Machine-learning estimates for possibly hypothetical materials

We ran ML-r2SCAN+rVV10 on amorphous Hf–Zn–Y–Na–O (22 at.% Hf, 8.9 at.% Zn, 4.6 at.% Y, 3.1 at.% Na and 61.4 at.% O) (remark: a learned potential made the glass) and found that its formation energy is -3.29 eV/atom. When amorphous P–Zr–O–N (18 at.% P, 14.1 at.% Zr, 57 at.% O and 10.9 at.% N) is calculated with ML-r2SCAN (remark: a learned potential made the glass), the static dielectric constant is 11.0. We ran ML-r2SCAN with hybrid band edges on a-Nb0.9Y0.1O2.4 on top of GaN (remark: a learned potential made the glass; this method failed a lab check) and found that its electron barrier is 0.85 eV. When the O_{Se} defect in TlPt2Se3 [No. 164] (in the growth environment that most promotes this defect) is calculated with ML-r2SCAN with HSE06 band edges (remark: further charges may be stable), the formation energy with Fermi level in mid gap is 0.91 eV. When La3NbPb2Se2O13 [No. 62] (300 K) is calculated with ML-r2SCAN, the isotopically pure lattice thermal conductivity is 0.93 W/(m K). When the Fe_{Li} defect in AgLiHgSiSe4 [No. 82] is calculated with ML-r2SCAN with HSE06 band edges (remark: further charges may be stable), the transition level above valence band (+1/0) is 1.49 eV. We ran ML-r2SCAN on amorphous Si–Sc–O–N (31.7 at.% Si, 6.5 at.% Sc, 38.9 at.% O and 22.9 at.% N) (remark: a learned potential made the glass) and found that its formation energy is -2.26 eV/atom. We ran an ML model of a learned potential on amorphous Sc–La–Mg–O (18.3 at.% Sc, 15 at.% La, 8.3 at.% Mg and 58.3 at.% O) and found that its density is 4.75 g/cm³. We ran ML-r2SCAN, quasi-harmonic to first order on CsVO2(SO4) [Pbcm] and found that its mean linear thermal expansion at 300 K by r2SCAN is 23.1 10⁻⁶/K. We ran an ML model of a dielectric-dependent hybrid + SOC on KTaO3/PbHfO3 on LaAl0.5Sc0.5O3(001) (remark: this method failed a lab check) and found that its electron barrier from the first layer into the second is 0.31 eV. When amorphous GeTeS (atomic ratio Ge:Te:S = 30:42:28) is calculated with ML-r2SCAN+rVV10 (remark: a learned potential made the glass), the Young's modulus is 20.0 GPa. We ran ML-r2SCAN on Li2WO6 [No. 60] and found that its predicted band gap is 3.06 eV. When Ba3Zn2In3 [No. 12] is calculated with ML-r2SCAN, the shear modulus is 14.4 GPa. We ran ML-r2SCAN+rVV10 on Nb2PdSe4S2 [C2/m] and found that its predicted band gap is 0.00 eV. We ran ML-HSE06 on BaIrF6 [R-3m] and found that its electronic permittivity is 2.56. We ran ML-r2SCAN on double perovskite NaNd2IrO6 and found that its energy of formation is -2.46 eV per atom. When Pt(100) on HoNiSb(110), lattice match 3 is calculated with ML-r2SCAN+rVV10 (remark: this method failed a lab check), the work of separation is 3.84 J/m². When a film of CaCN2(01-12) on BaMoO4(001) is calculated with ML-r2SCAN+rVV10 with HSE06 band edges, the valence offset (film less substrate) is 2.45 eV. We ran ML-HSE06 on KRb3Po3GeH4O12 [No. 12] and found that its electronic permittivity is 3.27. We ran ML-r2SCAN+rVV10 on amorphous S63B37 oxide (remark: a learned potential made the glass) and found that its density is 2.65 g/cm³. We ran ML-r2SCAN+rVV10 on amorphous Si–Al–La–O (18.2 at.% Si, 15.6 at.% Al, 2.5 at.% La and 63.6 at.% O) (remark: a learned potential made the glass) and found that its Young's modulus is 86 GPa. When the Zr5AuBi3 (11-22) surface [No. 193] is calculated with ML-r2SCAN, the surface energy is 1.19 J/m². We ran ML-r2SCAN+rVV10 on amorphous GeAsSbSe (atomic ratio Ge:As:Sb:Se = 43:20:9:28) (remark: a learned potential made the glass) and found that its density is 5.03 g/cm³. We ran ML-HSE06 on CsRb3Ge2Br8 [No. 62] and found that its predicted band gap is 3.87 eV. We ran ML-r2SCAN on amorphous Ta–Si–O–N (17.5 at.% Ta, 15.6 at.% Si, 50.9 at.% O and 16.1 at.% N) (remark: a learned potential made the glass) and found that its predicted gap with tail states is 2.58 eV. We ran an ML model of the study of adsorption in HSE06 (starting from r2SCAN+rVV10's structures) on the (010) surface of Lu3Cu5 [Cmcm] and found that its adsorption energy of S by HSE06 is -3.10 eV. We ran ML-HSE06 on the Co_{Ga} defect in BiGaIr2S6 [No. 11] (remark: further charges may be stable) and found that its transition level above valence band (+1/0) is 0.01 eV. When the CaPtGa2 (10-10) surface [No. 194] is calculated with ML-r2SCAN, the work function is 3.25 eV. When the Sr29La2O32 (201) surface [No. 12] is calculated with ML-r2SCAN, the ionization potential is 3.65 eV. When Pb2Cu10O4(SeO3)4Br7 [No. 8] is calculated with ML-r2SCAN+U+rVV10, the energy of formation is -0.78 eV per atom. We ran ML-r2SCAN+rVV10 on C8H6O2Cl2Te4 [No. 2] and found that its mean electron mass is 1.43 electron masses. When TiC(100) on TaRu(101) is calculated with ML-r2SCAN+rVV10 (remark: this method failed a lab check), the work of separation is 3.80 J/m².